Properties predicted by machine learning for materials that may not exist (not simulated directly)

ML-r2SCAN on a learned potential's paths predicts that interstitial Nb (Nb_i) diffusion in Nb6VZn (#139) (path: the easiest) has a migration barrier of 0.13 eV.
ML-r2SCAN with HSE06 band edges gives Cl incorporated on the O sublattice in InGaO3 (#148) (at the allowed chemical potentials that minimize its formation energy) (remark: further charges may be stable) a defect formation energy E^f for a mid-gap Fermi level of 0.78 eV.